Learned estimates of DFT results for real and hypothetical materials (not simulated directly):

triclinic FeCu4SnPd6W2 in P1 / ML-r2SCAN / bulk modulus 191 GPa
monoclinic K4Zr2Fe3Ag4Se16 in C2/c / ML-r2SCAN+rVV10 / bulk modulus 28.5 GPa
monoclinic CaAuO2 in C2/m / ML-r2SCAN / bulk modulus 106 GPa
orthorhombic Be3MoN4 in Pmn21 / ML-r2SCAN+rVV10 / bulk modulus 195 GPa
tetragonal Ti3V2Cd15Pd10 in I-4m2 / ML-r2SCAN / bulk modulus 107 GPa
tetragonal potassium hexafluoronickelate(III) in I4/m / ML-r2SCAN+U / bulk modulus 39.1 GPa
trigonal MnZr2N3 in P-3m1 / ML-r2SCAN / bulk modulus 214 GPa
tetragonal La2ReO5 in P4/n / ML-r2SCAN / bulk modulus 134 GPa